# Neural-network predictions for possibly hypothetical materials

[ML-hybrid DFT (HSE06)] Sr8O7(O2) (space group C2/c, No. 15), (010) slab, from the bulk band edges: IP = 4.33 eV
[ML-DFT (r2SCAN)] RaMg(CO3)2 (space group R-3, No. 148), (01-12) slab, from the bulk band edges: IP = 7.01 eV
[ML-hybrid DFT (HSE06)] Rb7Hg6Bi2Br25 (space group P21/c, No. 14), (011) slab, from the bulk band edges: IP = 6.86 eV
[ML-hybrid DFT (HSE06)] LiYO2 (space group P21/c, No. 14), (11-2) slab, from the bulk band edges: IP = 6.26 eV